These calculated values have been blurred a little, so none is exact

{"compound": "diamond cubic Si", "system": "substitutional Sb impurity neighboring a substitutional C impurity", "method": "approximate HSE06", "transition level above valence band (+1/0) [eV]": 0.88}
{"compound": "C-type Y2O3", "system": "O self-interstitial neighboring a Hf atom occupying an Y lattice site", "method": "approximate HSE06", "transition level above valence band (+1/-1) [eV]": 2}
{"compound": "cubic GaAs", "system": "O atom occupying an As lattice site neighboring a B atom occupying a Ga lattice site", "method": "approximate HSE06", "remark": "B_Ga–O_As(-3) has rearranged away from the named sites", "transition level above valence band (-1/-3) [eV]": 0.99}
{"compound": "zincblende GaP", "system": "N atom occupying a P lattice site neighboring a N atom occupying a P lattice site", "method": "approximate HSE06", "remark": "at or just beyond a band edge in HSE06", "transition level above valence band (-1/-2) [eV]": 1.84}
{"compound": "alpha-Al2O3", "space_group": "R-3c", "system": "Hf on Al's site next to Zr on Al's site", "method": "approximate HSE06", "transition level above valence band (0/-1) [eV]": 6.84}
{"compound": "hexagonal La2O3", "space_group": "P-3m1, no. 164", "system": "La-site vacancy neighboring a F atom occupying an O lattice site", "method": "approximate HSE06", "remark": "the host may rearrange around F_O–v_La(0); F_O–v_La can rearrange into a lower defect", "transition level above valence band (0/-2) [eV]": 1.05}
{"compound": "MgO", "space_group": "Fm-3m", "system": "Ga on Mg's site next to N on O's site", "method": "approximate HSE06", "transition level above valence band (+1/0) [eV]": 1.89}
{"compound": "β-Ga2O3", "system": "Zn atom occupying a Ga lattice site neighboring a Zn atom occupying a Ga lattice site", "method": "approximate HSE06", "transition level above valence band (-1/-2) [eV]": 1.98}
{"compound": "C", "space_group": "Fd-3m, no. 227", "system": "substitutional Be impurity neighboring a substitutional Al impurity", "method": "approximate HSE06", "transition level above valence band (+1/0) [eV]": -0.09}
{"compound": "wurtzite GaN", "space_group": "P63mc", "system": "Cd on Ga's site next to Cd on Ga's site", "method": "approximate HSE06", "transition level above valence band (-1/-2) [eV]": 1.78}
{"compound": "HfZrO4", "space_group": "Pc, no. 7", "system": "W atom occupying a Hf lattice site neighboring a N atom occupying an O lattice site, ordered alloy structure", "method": "approximate HSE06", "remark": "some electrons of N_O–W_Hf(-4) may be the host's own; some electrons of N_O–W_Hf(-5) may be the host's own; N_O–W_Hf(-5) may not be converged; a level of N_O–W_Hf may be missing", "transition level above valence band (-4/-5) [eV]": 5.54}
{"compound": "4H-SiC", "space_group": "P63mc", "system": "Be on Si's site next to interstitial O", "method": "approximate HSE06", "remark": "Be_Si–O_i can rearrange into a lower defect", "transition level above valence band (-1/-2) [eV]": 1.94}